Machine-learning estimates for materials that may not exist

With ML-r²SCAN with HSE06 band edges, we obtain for ScGe on a Si(110) substrate, with S segregated at the interface (remark: this method failed a lab check) an n-type Schottky barrier height of 0.37 eV.

Calculations on ZrGa on a Ge(100) substrate with ML-r²SCAN with HSE06 band edges (remark: this method failed a lab check) yield an n-type Schottky barrier height of 0.47 eV.

With ML-r²SCAN with HSE06 band edges, we obtain for Ni2Ga3 on an AlP(110) substrate (remark: this method failed a lab check) an n-type Schottky barrier height of 0.81 eV.

Calculations on ErAu2 on a GaN(10-10) substrate with ML-r²SCAN with HSE06 band edges (remark: this method failed a lab check; 4f levels left out) yield an n-type Schottky barrier height of 0.80 eV.

With ML-r²SCAN with HSE06 band edges, we obtain for NbRh on GaN(10-10) (remark: this method failed a lab check) an n-type Schottky barrier height of 0.80 eV.

Calculations on Cu2Sb on a Si(111) substrate, with In segregated at the interface with ML-r²SCAN with HSE06 band edges (remark: this method failed a lab check) yield an n-type Schottky barrier height of 0.59 eV.

Calculations on Ca5Ag3 on a Si(100) substrate, with N segregated at the interface with ML-r²SCAN with HSE06 band edges (remark: this method failed a lab check) yield an n-type Schottky barrier height of 0.33 eV.

With ML-r²SCAN with HSE06 band edges, we obtain for Ag on an AlN(0001) substrate (remark: this method failed a lab check) an n-type Schottky barrier height of 2.10 eV.